Surrogate-model predictions

Calculations on interstitial S, q = +1 in SiC in P63mc (4H) with surrogate r2SCAN yield an energy barrier for diffusion (excluding formation) of 1.91 eV.

Calculations on one Ti atom in place of a host Hf atom next to one Ta atom in place of a host Hf atom in ferroelectric orthorhombic HfO2 with ML-HSE06 yield a fixed-charge binding energy for Ta_Hf(-2) + Ti_Hf(-2) → Ta_Hf–Ti_Hf(-4) of -0.21 eV.